Machine-learning estimates, not calculations

surrogate r2SCAN+rVV10 gives P63/mmc TiSe(10-10) on P41212 SiO2(100) (remark: this method failed a lab check: work of separation) a work of separation of 2.06 J m-2. surrogate r2SCAN+rVV10 predicts that ZnO(10-10) with a ZnO$_{2}$H$_{2}$(001) overlayer has a work of separation of 1.48 J m-2. surrogate r2SCAN+rVV10 gives Fe$_{4}$N(110) with a LiPd(10-11) overlayer a work of separation of 2.49 J m-2. surrogate r2SCAN+rVV10 predicts that P6/mmm ThNi2(10-11) on P42/nmc ZrO2(001) (remark: this method failed a lab check: work of separation) has a work of separation of 1.75 J m-2. surrogate r2SCAN+rVV10 gives Hf(10-10) with a Zr$_{2}$Si(101) overlayer a work of separation of 3.47 J m-2. surrogate r2SCAN+rVV10 predicts that LaRh$_{2}$(110) with a Ni$_{2}$Si(100) overlayer has a work of separation of 3.67 J m-2. surrogate r2SCAN+rVV10 gives La$_{2}$BiO$_{2}$(101) with a Ti$_{5}$Si$_{3}$(10-10) overlayer a work of separation of 2.3 J m-2. surrogate r2SCAN+rVV10 gives R-3m KSmS2(10-14) on P63/mmc BN(0001) a work of separation of 0.24 J m-2. surrogate r2SCAN+rVV10 predicts that Fm-3m HfO2(111) on R-3c GaF3(0001) has a work of separation of 1.31 J m-2. surrogate r2SCAN+rVV10 gives Pm-3m ThRh3(100) on Pm-3m HfRu(100) a work of separation of 6.03 J m-2. surrogate r2SCAN+rVV10 gives MgF$_{2}$(100) with a Ga(100) overlayer (remark: this method failed a lab check: work of separation) a work of separation of 0.31 J m-2. surrogate r2SCAN+rVV10 predicts that CaAg(001) with a Mg(0001) overlayer has a work of separation of 1.38 J m-2. surrogate r2SCAN+rVV10 predicts that Cmcm TaB(010) on Pnma Ir2Si(001) has a work of separation of 5.59 J m-2. surrogate r2SCAN+rVV10 predicts that CsBr(110) with a Bi$_{2}$Se$_{3}$(0001) overlayer has a work of separation of 0.23 J m-2. surrogate r2SCAN+rVV10 gives ScSi(001) with a TiSi$_{2}$(001) (Fddd) overlayer a work of separation of 2.39 J m-2. surrogate r2SCAN+rVV10 predicts that Ba$_{2}$OTe(001) with a Sn(101) overlayer (remark: this method failed a lab check: work of separation) has a work of separation of 0.49 J m-2. surrogate r2SCAN+rVV10 predicts that TiRe(110) with a Nb$_{5}$Te$_{4}$(110) overlayer has a work of separation of 2.62 J m-2. surrogate r2SCAN+rVV10 predicts that ZnO(0001)B with a LaTe(100) overlayer (remark: this method failed a lab check: work of separation) has a work of separation of 2.31 J m-2. surrogate r2SCAN+rVV10 gives Be(0001)/ZnO(11−20) (remark: this method failed a lab check: a work of adhesion's change between two substrates) a work of separation of 1.82 J m-2. surrogate r2SCAN+rVV10 gives Zr$_{2}$Si(211) with a LiPd(0001) overlayer a work of separation of 3.51 J m-2. surrogate r2SCAN+rVV10 gives Th(100) with a TiC(100) overlayer a work of separation of 2.87 J m-2. surrogate r2SCAN+rVV10 predicts that LiI(110) with a Cr$_{3}$C$_{2}$(001) overlayer (remark: this method failed a lab check: work of separation) has a work of separation of 0.79 J m-2. surrogate r2SCAN+rVV10 gives Fm-3m Ag(100) on Pm-3m YPd3(111) a work of separation of 2.5 J m-2. surrogate r2SCAN+rVV10 predicts that YN(100) with a Ta$_{2}$Se$_{3}$(10-1) overlayer (remark: this method failed a lab check: work of separation) has a work of separation of 0.8 J m-2.